Estimates for ideal, clean interfaces

When ferroelectric orthorhombic HfO2(110) covered by YB12(110) is calculated with surrogate r²SCAN+rVV10 (remark: this method failed a lab check: work of separation), the W_sep is 2.9 J/m2.